Estimated by a model fitted to DFT

* fluorite-type calcium fluoride [Fm-3m], Sc_i diffusion, +3 charge state: ML-predicted r2SCAN migration barrier 2.56 eV